Throughout this document, values are a machine-learned model's estimates of what the named functional would produce, not calculations or measurements. Some random noise has been added.

What does estimated r²SCAN give for the segregation energy (energy change on moving the dopant from inside the semiconductor to its most stable interface site) of the Nb/Si(110) interface with substitutional Be (remark: an idealized interface)? -2.25 eV.
The estimated HSE06 number for the binding energy (positive if they attract) (between neutral defects) of a complex of the hafnium interstitial and substitutional carbon in α-Ge is 1.0 eV.
The binding energy of the complex (positive if bound) for neutral pair from neutral constituents that estimated HSE06 assigns to N(S)–P(S) in tungstenite (WS2) (P6_3/mmc) is 1.12 eV.
Our estimated HSE06 estimate of the binding energy (positive if they attract) (between neutral defects) for the complex formed by Cu substituting for Ga and Zn in an interstitial position (Cu_Ga–Zn_i) in gallium antimonide-I is 1.7 eV.
For reference, the estimated r2SCAN+rVV10 separation energy per unit area (after relaxation, impurity kept on the side that minimizes the energy) for the Re(0001)/HfO2(101) (tetragonal zirconia structure) stack with O at an areal density of 11.1 nm^-2 between the layers (remark: this method failed a lab check: a work of adhesion's change between two substrates) is 1.08 J m-2.
